ML-r2SCAN gives the (21-30) facet of ClIr3Pb4 (space group P63/mmc) a γ_surf of 0.57 J/m².
ML-r²SCAN+U gives La2ZnCoO6 (space group R-3) (remark: without LO-TO splitting) a highest optical phonon frequency at Γ of 655 cm⁻¹.